Estimates for ideal, clean interfaces

crystal, functional, remark, result
P6₃/mmc PtSn(10-10)/I4mm BST50(100) [perovskite (110)] interface, ML-r2SCAN+rVV10, this method failed a lab check: work of separation, interface separation energy 1.07 J/m²
Fm-3m Rh(110) on P63/mcm Ti5Si3(10-10), ML-r2SCAN+rVV10, -, interface separation energy 6.15 J/m²
P4₂/mnm CoGa₃(111)/C2/m Ga₄GeO₈(20-1) interface, ML-r2SCAN+rVV10, this method failed a lab check: work of separation, interface separation energy 0.87 J/m²
P6₃/mmc cadmium(0001)/Pm-3m AuZn(111) interface, ML-r2SCAN+rVV10, -, interface separation energy 1.59 J/m²
Fm-3m titanium carbide (100)/I4/mmm molybdenum disilicide (001) interface, ML-r2SCAN+rVV10, -, interface separation energy 4.37 J/m²
P-3m1 tantalum hemicarbide (0001)/I4/mmm barium peroxide (001) interface, ML-r2SCAN+rVV10, this method failed a lab check: work of separation, interface separation energy 5.88 J/m²
Pm-3m MgAu(111) on Im-3m Mo(110), ML-r2SCAN+rVV10, -, interface separation energy 2.97 J/m²
Pm-3n Nb₃Pt(100)/Pnma Sr₃GeO(010) interface, ML-r2SCAN+rVV10, this method failed a lab check: work of separation, interface separation energy 2.03 J/m²
P63/mmc Ru(0001) on Pm-3m Ti3AlC(111), ML-r2SCAN+rVV10, -, interface separation energy 5.33 J/m²
P6₃/mmc titanium(10-10)/Fd-3m carbon(111) interface, ML-r2SCAN+rVV10, this method failed a lab check: work of separation, interface separation energy 5.86 J/m²
Fm-3m vanadium nitride (100)/P6₃/mmc silver cobalt oxide (0001) interface, ML-r2SCAN+rVV10, this method failed a lab check: work of separation, interface separation energy 1.4 J/m²
Im-3m molybdenum(110)/I-42d zinc germanium arsenide (110) interface, ML-r2SCAN+rVV10, this method failed a lab check: work of separation, interface separation energy 2.88 J/m²
Pbcn divanadium carbide (110)/P-6m2 zirconium monotelluride (10-11) interface, ML-r2SCAN+rVV10, -, interface separation energy 3.25 J/m²
Fd-3m NdMg2(100) on I-4 Ni3P(110), ML-r2SCAN+rVV10, -, interface separation energy 2.72 J/m²
Fm-3m Yb(111) on Cmcm SrSn(001), ML-r2SCAN+rVV10, -, interface separation energy 1.28 J/m²
calcium(111) on top of hafnium carbide (110), ML-r2SCAN+rVV10, "this method has passed no lab check, and failed one on pairs that react", work of interfacial separation per unit area 2.98 J/m²
P-3m1 Ni2In3(01-11) on P4/mcc NbTe4(100), ML-r2SCAN+rVV10, -, interface separation energy 0.94 J/m²
I4/mcm Hf₂Ge(101)/Fm-3m platinum(111) interface, ML-r2SCAN+rVV10, -, interface separation energy 5.17 J/m²
P-6m2 ZrTe(10-11) on R-3 CaPtF6(01-12), ML-r2SCAN+rVV10, this method failed a lab check: work of separation, interface separation energy 4.76 J/m²
Fm-3m Au(111) on C2/c CaGa4O7(20-1), ML-r2SCAN+rVV10, this method failed a lab check: work of separation, interface separation energy 0.69 J/m²
Pna2₁ cadmium diphosphide (010)/Pnna GeAsSe(001) interface, ML-r2SCAN+rVV10, -, interface separation energy 0.36 J/m²
Pm-3n trichromium silicide (110)/Fm-3m rubidium selenide (110) interface, ML-r2SCAN+rVV10, this method failed a lab check: work of separation, interface separation energy 1.04 J/m²
Pnma Sr3GeO(100) on P21/m TiS3(001), ML-r2SCAN+rVV10, -, interface separation energy 1.36 J/m²
Fm-3m Co₂MnSn(111)/Cmcm BaPd(010) interface, ML-r2SCAN+rVV10, -, interface separation energy 1.96 J/m²
Pm-3m ErMg(111)/Pm-3m lanthanum tristannide (111) interface, ML-r2SCAN+rVV10, -, interface separation energy 2 J/m²
I4/mcm dimolybdenum boride (101)/Cmcm scandium monogermanide (001) interface, ML-r2SCAN+rVV10, -, interface separation energy 3.69 J/m²
Pm-3m Ni₃Ge(111)/Im-3m lithium(111) interface, ML-r2SCAN+rVV10, -, interface separation energy 2.15 J/m²
Cmcm BaPd(010)/P6₃/mmc thulium(10-11) interface, ML-r2SCAN+rVV10, -, interface separation energy 1.45 J/m²
Pm-3m Sr₃SnO(110)/Fm-3m nickel(110) interface, ML-r2SCAN+rVV10, -, interface separation energy 1.93 J/m²
F-43m cadmium telluride (100)/P4/nmm neodymium oxybromide (001) interface, ML-r2SCAN+rVV10, -, interface separation energy 0.19 J/m²
P63/mmc Tc(10-11) on Pmmn Ag3Sn(100), ML-r2SCAN+rVV10, -, interface separation energy 3.21 J/m²
Pm-3m SrTl(100)/Pm-3m rubidium calcium fluoride (100) interface, ML-r2SCAN+rVV10, this method failed a lab check: work of separation, interface separation energy 0.53 J/m²